Surrogate-model predictions

We ran ML-estimated HSE06 on the Cl_O-Ta_Ti complex in rutile (TiO2) and found that its fixed-charge binding energy for Cl_O(+1) + Ta_Ti(+1) → Cl_O–Ta_Ti(+2) is -0.19 eV.